Predictions of a model fitted to DFT for possibly hypothetical materials (not first-principles results):

Compound & Symmetry & System & Theory & Remark & Result \\
\hline
In2AlN3 & Cmc21 & interstitial N & ML-r2SCAN with HSE06 band edges & further charges may be stable & E(+/0) - E$_{VBM}$ 1.82 eV \\
orthorhombic In$_3$AsSe$_3$ & Pmn2$_1$, no. 31 & at 300 K & ML-r2SCAN+rVV10 & - & lattice thermal conductivity κ$_l$ in the absence of isotopic disorder 2.30 W/(m K) \\
cubic Cu$_7$Rh$_9$ & Pm-3m, no. 221 & (2 1 0) facet & ML-r²SCAN & - & surface energy γ 2.11 J/m2 \\
La3Zr & I4/mmm & - & ML-r²SCAN & - & estimated VBM–CBM gap 0.00 eV \\
Co(0001)/PbWO$_4$(101) (scheelite type) & - & - & ML-r2SCAN+rVV10 with HSE06 band edges & - & Schottky barrier Φ$_n$ 1.88 eV \\
AlYHfZrO$_x$ glass (Al:Y:Hf:Zr = 52:20:17:11) & - & - & ML-r²SCAN & a learned potential made the glass & zero-frequency dielectric constant 14.2 \\
Ga–Ge–Se glass (35 at.% Ga, 31 at.% Ge and 34 at.% Se) & - & - & ML-r2SCAN+rVV10 & a learned potential made the glass & Young's modulus (Y) 62 GPa \\
Ti6F17Ge4Si3 & I4mm & neutral F vacancy, F-rich & ML-GGA-PBEsol & - & defect formation energy 5.05 eV \\
Mo$_3$Si in contact with 6H-SiC(0001) & - & - & ML-r²SCAN & - & energy per unit interface area 2.26 J/m2 \\
IrSi in contact with GaSb(110) & - & - & ML-r²SCAN & - & energy per unit interface area 1.01 J/m2 \\
Bi(0001) on LiGaO2(010) (β-NaFeO2 structure) & - & - & ML-r2SCAN+rVV10 with HSE06 band edges & - & Schottky barrier Φ$_n$ 1.72 eV \\
orthorhombic In(SeH)Se & Pna2$_1$, no. 33 & (1 0 0) facet, from the bulk band edges & ML-HSE & - & VBM depth below vacuum 6.31 eV \\
tetragonal Y$_2$MoO$_6$ & I-42m, no. 121 & - & ML-HSE & - & electronic dielectric constant 3.65 \\
tetragonal In$_8$Co & I4/mmm, no. 139 & (1 1 0) facet & ML-r²SCAN & - & r²SCAN adsorption energy of H 0.08 eV \\
Sr-Si-Sc-O-N glass (cation ratio Sr:Si:Sc = 48:36:16, N/(N+O) = 0.05) & - & - & ML-r²SCAN & a learned potential made the glass & energy of formation (E$_{form}$) -3.18 eV per atom \\
orthorhombic Ba$_2$TeSe$_2$ & Imma, no. 74 & - & ML-r2SCAN and r2SCAN+rVV10 & - & static dielectric constant 13.3 \\
MgV2O6 & Pbcn & (010) surface & ML-r2SCAN+U+rVV10 & - & surface energy γ 0.91 J/m2 \\
Fe5Pt & Cmmm & - & ML-r²SCAN & - & plasma frequency 6.00 eV \\
monoclinic CuHg$_2$Se$_3$ & Cc, no. 9 & - & ML-r²SCAN & - & E$_f$ -0.20 eV per atom \\
CsFeCr2O8 & P-3 & (10-11) surface, from the bulk band edges & ML-HSE & - & VBM depth below vacuum 8.80 eV \\
Al(001)/SrO(110) (rock salt type) & - & - & ML-r2SCAN+rVV10 with HSE06 band edges & - & Schottky barrier Φ$_n$ 0.77 eV \\
tetragonal Mg$_7$GeN$_6$ & I-42m, no. 121 & - & ML-r²SCAN & without LO-TO splitting & highest optical phonon frequency at Γ 721 cm-1 \\
Hf-Al-O-N glass (cation ratio Hf:Al = 77:23, N/(N+O) = 0.34) & - & - & ML-r2SCAN+rVV10 & a learned potential made the glass & density ρ 8.76 g/cc \\
monolayer α-In2Se3 (octahedral In down) on Zn(10-10) & - & - & ML-r2SCAN+rVV10 & - & unrelaxed work of separation W$_{sep}$ 0.52 J/m2 \\